Estimates for ideal, clean interfaces

## TiRu(110) [Pm3̄m] deposited on BaAgP(101̄0) [P6₃/mmc]
ML-r²SCAN+rVV10 results
remark: this method failed a lab check: work of separation
W_sep: 1.8 J m⁻²